Learned estimates of DFT results for possibly hypothetical materials (not calculations).

ML-r2SCAN run on Cl1 Se1 Y1 in I4/mmm finished: formation energy from the elements = -2.4 eV per atom
ML-r2SCAN run on Tb3ThN4 in Cmmm, (010) surface finished: E_vac − EF = 1.6 eV